Surrogate-model predictions

{"formula": "MoC(11-20) (P-6m2) grown on NiSi(111) (Pnma)", "xc": "ML-r2SCAN+rVV10", "W_sep [J/m^2]": 3.79}
{"formula": "FePd(001) (P4/mmm) grown on TaB₂(10-11) (P6/mmm)", "xc": "ML-r2SCAN+rVV10", "W_sep [J/m^2]": 3.8}
{"formula": "Sc₃InN(100) (Pm-3m) grown on ZrH₂(101) (I4/mmm)", "xc": "ML-r2SCAN+rVV10", "W_sep [J/m^2]": 1.87}
{"formula": "KF(100) (Fm-3m) grown on Cu₂ZnGeTe₄(001) (I-4)", "xc": "ML-r2SCAN+rVV10", "W_sep [J/m^2]": 0.41}
{"formula": "Hf₅Ge₃(10-10) (P6₃/mcm) grown on LuS(100) (Fm-3m)", "xc": "ML-r2SCAN+rVV10", "W_sep [J/m^2]": 2.29}
{"formula": "B₁₃C₂(0001) (R-3m) grown on Tc(10-11) (P6₃/mmc)", "xc": "ML-r2SCAN+rVV10", "W_sep [J/m^2]": 5.14}
{"formula": "TiO(001) (C2/m) grown on Sr₂Ge(010) (Pnma)", "xc": "ML-r2SCAN+rVV10", "remark": "this method failed a lab check: work of separation", "W_sep [J/m^2]": 1.51}
{"formula": "Sn(101) (I4₁/amd) grown on Nb₃Sn(110) (Pm-3n)", "xc": "ML-r2SCAN+rVV10", "W_sep [J/m^2]": 3.5}
{"formula": "Pmn21 WTe2(001) on Pm-3m FeCo(110)", "xc": "ML-r2SCAN+rVV10", "W_sep [J/m^2]": 1.41}
{"formula": "Ti₆O(10-10) (P-31c) grown on CaCrO₄(110) (I4₁/amd)", "xc": "ML-r2SCAN+rVV10", "remark": "this method failed a lab check: work of separation", "W_sep [J/m^2]": 3.26}
{"formula": "Fm-3m Rb2PtCl6(100) on Pna21 BeSiN2(010)", "xc": "ML-r2SCAN+rVV10", "W_sep [J/m^2]": 0.41}
{"formula": "YPt₃(111) (Pm-3m) grown on Sb(0001) (R-3m)", "xc": "ML-r2SCAN+rVV10", "W_sep [J/m^2]": 1.67}
{"formula": "HoS(100) (Fm-3m) grown on Sr₂Si(100) (Pnma)", "xc": "ML-r2SCAN+rVV10", "remark": "this method failed a lab check: work of separation", "W_sep [J/m^2]": 0.74}
{"formula": "ScGe₂(001) (Cmcm) grown on Pd₄Se(110) (P-42₁c)", "xc": "ML-r2SCAN+rVV10", "W_sep [J/m^2]": 3.58}
{"formula": "P4/mmm TiAl(101) on P4/mmm CoPt(001)", "xc": "ML-r2SCAN+rVV10", "W_sep [J/m^2]": 5.14}
{"formula": "ZrRu(100) (Pm-3m) grown on GeAsSe(001) (Pnna)", "xc": "ML-r2SCAN+rVV10", "remark": "this method failed a lab check: work of separation", "W_sep [J/m^2]": 2.86}